Task: estimate the ML-r2SCAN+U result for SrNb(SeO4)2 (space group R-3) (remark: without LO-TO splitting).
Answer: highest optical phonon frequency at Γ 868 1/cm

Q: What does ML-r2SCAN+rVV10 with HSE06 band edges give for Ce(001) on top of CaSnO3(001)?
A: The Schottky barrier to the conduction band is 0.0 eV.

Task: estimate the ML-PBEsol result for La13GdZn3Co3 (space group P4/mmm).
Answer: ρ(300 K) 153 μΩ-cm

Q: What does ML-r2SCAN+rVV10 give for amorphous Cu43La42Zr15 oxide (remark: a learned potential made the glass)?
A: The dens. is 6.0 g/cm^3.

Task: estimate the ML-r2SCAN+rVV10 result for P63/mmc Li3P(10-11) on Fm-3m LaS(100) (remark: this method failed a lab check).
Answer: interfacial work of separation 0.9 J/m^2

Q: What does ML-r2SCAN+rVV10 with HSE06 band edges give for the Ca2AsI(0001)/MgO(100) interface?
A: The valence band offset Ev(Ca2AsI) − Ev(MgO) is 0.6 eV.

Q: What does ML-r2SCAN+rVV10 give for BeAlPTe (space group R3m)?
A: The G-modulus is 46 GPa.

Task: estimate the ML-r2SCAN result for Be3Al2SeS5 (space group P-1).
Answer: G-modulus 41 GPa

Task: estimate the ML-r2SCAN result for Na2O (space group Fm-3m) (remark: without LO-TO splitting).
Answer: highest optical phonon frequency at Γ 294 1/cm

Q: What does ML-r2SCAN+rVV10 give for RbTeH2 (space group C2)?
A: The electron effective mass is 0.5 mₑ.

Task: estimate the ML-r2SCAN+rVV10 result for the (110) surface of Ca2Fe2Si2N (space group P-1).
Answer: workfunction 3.0 eV

Q: What does ML-r2SCAN+rVV10 with HSE06 band edges give for the Cu2ZnSnSe4(100)/CuGaS2(101) interface?
A: The valence band offset Ev(Cu2ZnSnSe4) − Ev(CuGaS2) is 0.4 eV.

Task: estimate the ML-r2SCAN+rVV10 result for amorphous Hf29.3Mg6O64.7 (remark: a learned potential made the glass).
Answer: dens. 8.8 g/cm^3

Task: estimate the ML-r2SCAN+rVV10 result for amorphous Si14.1Y11.3Ti9.9O64.8 (remark: a learned potential made the glass).
Answer: dens. 3.8 g/cm^3

Q: What does ML-r2SCAN with HSE06 band edges give for a Pt3Si contact to Ge(100) (remark: this method failed a lab check)?
A: The Schottky barrier to the conduction band is 0.7 eV.

Task: estimate the ML-G0W0 with spin-orbit coupling result for Cd4OSe3 (space group Pmn2_1).
Answer: estimated energy band gap 1.3 eV

Task: estimate the ML-r2SCAN with HSE06 band edges result for Nb3Se4 on diamond(001) (remark: this method failed a lab check).
Answer: Schottky barrier to the conduction band 3.8 eV

Q: What does ML-r2SCAN give for a-SiO2/a-HfO2 (oxide layer: 75% Tl + 25% La) (remark: a learned potential made the glass; this method failed a lab check; the HfO2 is largely crystalline)?
A: The ΔVth is -1.06 V.

Q: What does ML-r2SCAN+rVV10 give for monolayer GaSe on Ta2Se?
A: The work per unit area to rigidly separate the interface is 0.3 J/m^2.

Q: What does ML-r2SCAN+rVV10 give for amorphous Si–B–O–N (22.1 at.% Si, 19.6 at.% B, 28 at.% O and 30.3 at.% N) (remark: a learned potential made the glass)?
A: The energy of formation ΔEf is -1.8 eV/atom.

Task: estimate the ML-HSE06+SOC result for Si0.875Sn0.125/InAs on Si0.84375Ge0.15625(001) (remark: this method failed a lab check).
Answer: conduction band offset Ec(InAs) − Ec(Si0.875Sn0.125) -0.2 eV

Task: estimate the ML-HSE06 result for interstitial H in Cu2CdGeTe3S (space group Cm) (remark: further charges may be stable).
Answer: E(0/+) - E_VBM 0.7 eV

Q: What does ML-r2SCAN give for amorphous Sn70Zn30 oxide (remark: a learned potential made the glass)?
A: The εs is 15.

Task: estimate the ML-r2SCAN result for amorphous Y–Si–Hf–O–N (25 at.% Y, 11.4 at.% Si, 5.9 at.% Hf, 28.8 at.% O and 28.8 at.% N) (remark: a learned potential made the glass).
Answer: εs 18